At the ML-r²SCAN level, La2Y11Mg3W24 in C2/m shows a resistivity times mean free path along best axis of 19 ×10⁻¹⁶ Ω m².